Estimated by a model fitted to DFT

TiC (100) [Fm-3m] on a ZrMo2 (110) [Fd-3m] substrate; ML-estimated r²SCAN+rVV10; interfacial work of separation 3.6 J/m2
TiSe (10-10) [P63/mmc] on an YZn (110) [Pm-3m] substrate; ML-estimated r²SCAN+rVV10; interfacial work of separation 1.6 J/m2
P6/mmm TiB2(10-11) on P-31m Ta2N(11-2-1); ML-estimated r²SCAN+rVV10; interfacial work of separation 4.36 J/m2
PtCoO2 (01-12) [R-3m] on a CsPbF3 (110) [Pm-3m] substrate; ML-estimated r²SCAN+rVV10 (remark: this method failed a lab check: work of separation); interfacial work of separation 0.75 J/m2
Hf3Te2 (001) [I4/mmm] on a Ti3AlC (100) [Pm-3m] substrate; ML-estimated r²SCAN+rVV10; interfacial work of separation 1.05 J/m2
CdGeAs2 (101) [I-42d] on a ZnTe (110) [F-43m] substrate; ML-estimated r²SCAN+rVV10; interfacial work of separation 0.49 J/m2
Cu2CdSnS4 (001) [I-42m] on a K2Se3 (010) [Cmc21] substrate; ML-estimated r²SCAN+rVV10; interfacial work of separation 0.54 J/m2
CdZnTe2 (112) [P-4m2] [zincblende (110)] on a ZnS (110) [F-43m] substrate; ML-estimated r²SCAN+rVV10; interfacial work of separation 0.3 J/m2
Pnma ZrGe(001) on F-43m AlP(110); ML-estimated r²SCAN+rVV10 (remark: this method failed a lab check: work of separation); interfacial work of separation 1.4 J/m2
P-3m1 ZrSe2(0001) on P21/c As2S3(010); ML-estimated r²SCAN+rVV10; interfacial work of separation 0.23 J/m2
P2/c ScTaO4(110) on Fm-3m SrO(100); ML-estimated r²SCAN+rVV10; interfacial work of separation 0.97 J/m2
BaMgF4 (010) [Cmc21] on a TiNiSn (110) [F-43m] substrate; ML-estimated r²SCAN+rVV10; interfacial work of separation 0.94 J/m2
Pm-3m MgPd(110) on Im-3m Nb(100); ML-estimated r²SCAN+rVV10; interfacial work of separation 2.92 J/m2
Fm-3m Ag(111) on P-3m1 Ge2Sb2Te5(0001); ML-estimated r²SCAN+rVV10 (remark: this method failed a lab check: work of separation); interfacial work of separation 0.81 J/m2
Cr5B3 (001) [I4/mcm] on a CaZnF4 (001) [I41/a] substrate; ML-estimated r²SCAN+rVV10 (remark: this method failed a lab check: work of separation); interfacial work of separation 1.73 J/m2
CaSnO3 (0001) [R-3] on a Si (110) [Fd-3m] substrate; ML-estimated r²SCAN+rVV10; interfacial work of separation 0.45 J/m2
ScGe (001) [Cmcm] on a Cd (0001) [P63/mmc] substrate; ML-estimated r²SCAN+rVV10; interfacial work of separation 1.29 J/m2
Cmc21 Ge2ON2(100) on P4mm BaTiO3(110); ML-estimated r²SCAN+rVV10; interfacial work of separation 3.11 J/m2
MoC (10-11) [P-6m2] on a Cu (100) [Fm-3m] substrate; ML-estimated r²SCAN+rVV10; interfacial work of separation 3.15 J/m2
Na (110) [Im-3m] on a Pd3Sn (100) [Pm-3m] substrate; ML-estimated r²SCAN+rVV10; interfacial work of separation 1.76 J/m2
HoTe (100) [Fm-3m] on a TiPtGe (100) [F-43m] substrate; ML-estimated r²SCAN+rVV10 (remark: this method failed a lab check: work of separation); interfacial work of separation 1.99 J/m2
PdTe (10-11) [P63/mmc] on a RbLuSe2 (11-20) [R-3m] substrate; ML-estimated r²SCAN+rVV10 (remark: this method failed a lab check: work of separation); interfacial work of separation 0.78 J/m2
P6/mmm ScB2(11-20) on Pnma GeS(100); ML-estimated r²SCAN+rVV10 (remark: this method failed a lab check: work of separation); interfacial work of separation 1.51 J/m2
La (0001) [P63/mmc] on a Hf3AlN (001) [Cmcm] substrate; ML-estimated r²SCAN+rVV10; interfacial work of separation 2.34 J/m2